Neural-network predictions for possibly hypothetical materials

ML-r²SCAN+rVV10 with HSE06 band edges gives P63mc AlN(10-10) on Pnna SnWO4(010) a VBO (AlN relative to SnWO4) of -0.91 eV.
ML-r²SCAN+rVV10 with HSE06 band edges gives the triclinic HfZrO4(001) [baddeleyite (001)]/hexagonal CdSe(10-10) heterojunction a VBO (HfZrO4 relative to CdSe) of -2.24 eV.
ML-r²SCAN+rVV10 with HSE06 band edges predicts that the Na2O(111)/Bi2GeTe4(0001) heterojunction has a VBO (Na2O relative to Bi2GeTe4) of 0.01 eV.
ML-r²SCAN+rVV10 with HSE06 band edges predicts that the MgTiO3(01-12)/BeO(10-10) heterojunction has a VBO (MgTiO3 relative to BeO) of 0.09 eV.
ML-r²SCAN+rVV10 with HSE06 band edges predicts that the Sr3GeO(010)/TiO2(100) [P4_2/mnm] heterojunction has a VBO (Sr3GeO relative to TiO2) of 3.20 eV.
ML-r²SCAN+rVV10 with HSE06 band edges gives P63/mmc MoSe2(0001) on I-42d CuInS2(101) a VBO (MoSe2 relative to CuInS2) of 0.33 eV.
ML-r²SCAN+rVV10 with HSE06 band edges gives the CaHCl(001)/SrO(100) heterojunction, fit 2 a VBO (CaHCl relative to SrO) of -2.69 eV.
ML-r²SCAN+rVV10 with HSE06 band edges gives the hexagonal GaN(11-20)/BaWO4(001) heterojunction a VBO (GaN relative to BaWO4) of 2.20 eV.
ML-r²SCAN+rVV10 with HSE06 band edges predicts that R-3m RbSmSe2(0001) on R-3c IrF3(0001) (remark: 4f levels left out) has a VBO (RbSmSe2 relative to IrF3) of 0.67 eV.
ML-r²SCAN+rVV10 with HSE06 band edges predicts that the Cu2ZnGeSe4(001)/AgInSe2(110) heterojunction has a VBO (Cu2ZnGeSe4 relative to AgInSe2) of 0.57 eV.
ML-r²SCAN+rVV10 with HSE06 band edges predicts that the BaS(100)/NaYS2(10-11) heterojunction has a VBO (BaS relative to NaYS2) of 0.57 eV.
ML-r²SCAN+rVV10 with HSE06 band edges gives the SrTe(100)/Ga2S3(010) heterojunction a VBO (SrTe relative to Ga2S3) of 0.75 eV.
ML-r²SCAN+rVV10 with HSE06 band edges gives the GeS(100)/NdGaO3(001) heterojunction, fit 2 (remark: 4f levels left out) a VBO (GeS relative to NdGaO3) of 3.04 eV.
ML-r²SCAN+rVV10 with HSE06 band edges predicts that the AlInP2(100) [zincblende (110)]/rhombohedral GeTe(11-20) heterojunction has a VBO (AlInP2 relative to GeTe) of -1.04 eV.
ML-r²SCAN+rVV10 with HSE06 band edges predicts that the orthorhombic perovskite BaTiO3(100)/KF(100) heterojunction has a VBO (BaTiO3 relative to KF) of 2.85 eV.
ML-r²SCAN+rVV10 with HSE06 band edges predicts that the cubic LaAlO3(110)/NdRhO3(100) heterojunction (remark: 4f levels left out) has a VBO (LaAlO3 relative to NdRhO3) of -1.31 eV.
ML-r²SCAN+rVV10 with HSE06 band edges predicts that the BaZnO2(01-12)/BaSnO3(100) heterojunction has a VBO (BaZnO2 relative to BaSnO3) of 0.82 eV.
ML-r²SCAN+rVV10 with HSE06 band edges gives the CsGeI3(11-20)/AlInP2(112) [zincblende (110)] heterojunction a VBO (CsGeI3 relative to AlInP2) of 0.30 eV.
ML-r²SCAN+rVV10 with HSE06 band edges gives the KI(110)/AlInAs2(112) [zincblende (110)] heterojunction a VBO (KI relative to AlInAs2) of -1.92 eV.
ML-r²SCAN+rVV10 with HSE06 band edges predicts that I-42m Cu2HgGeS4(001) on F-43m SiGe(110) has a VBO (Cu2HgGeS4 relative to SiGe) of -0.35 eV.
ML-r²SCAN+rVV10 with HSE06 band edges predicts that R-3m Bi2Te3(0001) on P-3m1 CaMg2As2(0001) has a VBO (Bi2Te3 relative to CaMg2As2) of -1.01 eV.
ML-r²SCAN+rVV10 with HSE06 band edges predicts that the CsBr(110)/CuGaSe2(101) heterojunction has a VBO (CsBr relative to CuGaSe2) of -1.93 eV.
ML-r²SCAN+rVV10 with HSE06 band edges gives the SnWO4(010)/TiO2(112) [I4_1/amd] heterojunction a VBO (SnWO4 relative to TiO2) of 2.64 eV.
ML-r²SCAN+rVV10 with HSE06 band edges predicts that Fm-3m ThO2(111) on 4H SiC(0001)A has a VBO (ThO2 relative to SiC) of -2.43 eV.
ML-r²SCAN+rVV10 with HSE06 band edges gives the GdTaO4(001)/AlInAs2(100) [zincblende (110)] heterojunction (remark: 4f levels left out) a VBO (GdTaO4 relative to AlInAs2) of -3.76 eV.
ML-r²SCAN+rVV10 with HSE06 band edges predicts that the Rb2PtCl6(111)/Na2HgO2(110) heterojunction, fit 2 has a VBO (Rb2PtCl6 relative to Na2HgO2) of -1.55 eV.
ML-r²SCAN+rVV10 with HSE06 band edges predicts that the cubic CsPbBr3(110)/BaY2O4(100) [Pnma] heterojunction has a VBO (CsPbBr3 relative to BaY2O4) of 1.71 eV.
ML-r²SCAN+rVV10 with HSE06 band edges predicts that the MgO2H2(0001)/CaPdF6(01-12) heterojunction has a VBO (MgO2H2 relative to CaPdF6) of 2.82 eV.
ML-r²SCAN+rVV10 with HSE06 band edges predicts that R-3m LiRhO2(10-14) on F-43m CuI(110) has a VBO (LiRhO2 relative to CuI) of -0.49 eV.
ML-r²SCAN+rVV10 with HSE06 band edges gives the BeS(110)/Sr3SiO(100) heterojunction a VBO (BeS relative to Sr3SiO) of -3.74 eV.
ML-r²SCAN+rVV10 with HSE06 band edges gives the ZrSiO4(110)/SrCu2O2(100) heterojunction a VBO (ZrSiO4 relative to SrCu2O2) of -3.46 eV.
ML-r²SCAN+rVV10 with HSE06 band edges predicts that the AlGa3N4(010) [wurtzite (11-20)]/YScO3(001) heterojunction, fit 3 has a VBO (AlGa3N4 relative to YScO3) of 1.17 eV.